Learned estimates of DFT results for possibly hypothetical materials.

Cd0.25Mg0.75S0.4375Se0.5625/AlAs heterojunction (substrate: Ge(110)) by ML-HSE06 + spin-orbit coupling (remark: this method failed a lab check) → conduction band offset of AlAs with respect to Cd0.25Mg0.75S0.4375Se0.5625 0.19 eV
In0.1875Ga0.8125As/ZnS0.125Se0.875 on GaAs(110) by ML-HSE06 + spin-orbit coupling (remark: this method failed a lab check) → conduction band offset of ZnS0.125Se0.875 with respect to In0.1875Ga0.8125As 0.20 eV
In0.125Ga0.875As0.1875Sb0.8125/InP heterojunction (substrate: InP(110)) by ML-HSE06 + spin-orbit coupling (remark: this method failed a lab check) → conduction band offset of InP with respect to In0.125Ga0.875As0.1875Sb0.8125 -0.30 eV
GaAs0.5625Sb0.4375/In0.625Al0.375As heterojunction (substrate: InP(001)) by ML-HSE06 + spin-orbit coupling (remark: this method failed a lab check) → conduction band offset of In0.625Al0.375As with respect to GaAs0.5625Sb0.4375 -0.08 eV
In0.0625Ga0.9375Sb/In0.875Ga0.125As0.875Sb0.125 heterojunction (substrate: In0.125Al0.875Sb(001)) by ML-HSE06 + spin-orbit coupling (remark: this method failed a lab check) → conduction band offset of In0.875Ga0.125As0.875Sb0.125 with respect to In0.0625Ga0.9375Sb -0.73 eV
Al0.4375Ga0.5625As0.5625P0.4375/Zn0.4375Cd0.3125Mg0.25Se0.5625Te0.4375 on In0.125Al0.875P(110) by ML-HSE06 + spin-orbit coupling (remark: this method failed a lab check) → conduction band offset of Zn0.4375Cd0.3125Mg0.25Se0.5625Te0.4375 with respect to Al0.4375Ga0.5625As0.5625P0.4375 -0.38 eV
In0.125Ga0.875As/AlAs0.4375Sb0.5625 heterojunction (substrate: GaAs(001)) by ML-HSE06 + spin-orbit coupling (remark: this method failed a lab check) → conduction band offset of AlAs0.4375Sb0.5625 with respect to In0.125Ga0.875As 0.18 eV
GaAs/AlAs0.5625P0.4375 heterojunction (substrate: In0.625Al0.375P(001)) by ML-HSE06 + spin-orbit coupling (remark: this method failed a lab check) → conduction band offset of AlAs0.5625P0.4375 with respect to GaAs -0.02 eV
In0.25Ga0.75As/Al0.25Ga0.75As on GaAs(001) by ML-HSE06 + spin-orbit coupling (remark: this method failed a lab check) → conduction band offset of Al0.25Ga0.75As with respect to In0.25Ga0.75As 0.43 eV
In0.625Ga0.375As0.0625P0.9375/GaAs heterojunction (substrate: Al0.5Ga0.5As(001)) by ML-HSE06 + spin-orbit coupling (remark: this method failed a lab check) → conduction band offset of GaAs with respect to In0.625Ga0.375As0.0625P0.9375 0.00 eV
Zn0.6875Mg0.3125S/In0.3125Al0.6875As0.3125P0.6875 heterojunction (substrate: GaAs(001)) by ML-HSE06 + spin-orbit coupling (remark: this method failed a lab check) → conduction band offset of In0.3125Al0.6875As0.3125P0.6875 with respect to Zn0.6875Mg0.3125S -0.07 eV
In0.25Ga0.75As0.6875Sb0.3125/Zn0.625Cd0.375S0.5Te0.5 heterojunction (substrate: InP(001)) by ML-HSE06 + spin-orbit coupling (remark: this method failed a lab check) → conduction band offset of Zn0.625Cd0.375S0.5Te0.5 with respect to In0.25Ga0.75As0.6875Sb0.3125 0.42 eV